According to ML-r²SCAN, Hf₃Ni₄O₂ [C2/m, monoclinic] has an absorption cross section per particle volume (C_abs/V) for a small sphere immersed in water, 400 to 700 nm of 15.2 μm²/μm³. At the ML-r²SCAN level, Pt₆GaGe [I-42m, tetragonal] shows a N(E_F) including spin-orbit coupling of 0.551 per eV per atom. At the ML-r²SCAN level, Ba2MgAg2 [P4/mbm] shows an absorption cross section per particle volume (C_abs/V) for a small sphere immersed in water, 400 to 700 nm of 37.6 μm²/μm³. At the ML-r2SCAN+rVV10 level, the kesterite Cu₂ZnGeTe₄(001)/hexagonal zinc oxide (11-20) interface shows an interfacial dipole of -0.07 eV. At the ML-r²SCAN level, Va_Li× in LiAu₄Sb [Cmmm, orthorhombic] shows a M_tot(with vacancy) − M_tot(pristine) of -0.002 Bohr magnetons. At the ML-r²SCAN level, ordered Hg₀.₅Cd₀.₅S [P-1, triclinic] shows a magnetization M of 0.000 μB/atom. According to ML-r2SCAN+rVV10, ordered BaSe₀.₅S₀.₅ [Pmmn, orthorhombic] has a vibrational energy at 0 K of 21.4 meV atom⁻¹. According to ML-r²SCAN, Ti₉Ni₇Ge₈ [Pm, monoclinic] has an E_coh of 5.05 eV/atom. At the ML-HSE06 level, InSc2AlO6 [C2/c] shows an average volume per atom of 11.6 A^3/atom. At the ML-r2SCAN+rVV10 shifted to the HSE06 gap level, C₁₀H₉CuNi₃O₆PV [P-1, triclinic] shows a direct absorption onset at α = 1 μm⁻¹ of 2.83 eV. At the ML-PBEsol level, LaSrNiCu₂ [Cmcm, orthorhombic] shows a density ρ of 6.27 g/cc. At the ML-r2SCAN+rVV10 level, K₂NaNpS₄ [P2/m, monoclinic] shows a valence-band density-of-states effective mass of 5.1 m₀. At the ML-r2SCAN+U level, Bi₅MnO₄ [P-1, triclinic] shows an average volume per atom of 21.2 A^3/atom. At the ML-r2SCAN+rVV10 level, Tb₃SbTe₃ [P2₁/c, monoclinic] shows a transverse sound velocity of 2.02 km s⁻¹. At the ML-r2SCAN + SOC level, SrYAgO₃ [P2₁/m, monoclinic] shows a r2SCAN gap with SOC of 2.70 eV. According to ML-r2SCAN+rVV10, PrZn₂Bi₂ [P-3m1, trigonal] has a density ρ of 8.44 g/cc.